Li₂PtAg in F-43m / ML-DFT-r2SCAN / predicted band gap: 0.0 eV
YBiSb2O8 in P2/c / ML-r2SCANh / enthalpy of formation: -2.0 eV/atom